# Predictions of a model fitted to DFT for possibly hypothetical materials (not first-principles results)

According to ML-r2SCAN, AlHoGe$_{2}$ (P$\bar{3}$m1, trigonal) has an interband contribution to ε$_{2}$ at 1 eV of 20.